Machine-learning estimates, not calculations

crystal & method & work of separation [J/m2] \\
\hline
orthorhombic Pt₂Ge₃(001) grown on tetragonal Sn(100) & estimated r2SCAN+rVV10 & 1.5 \\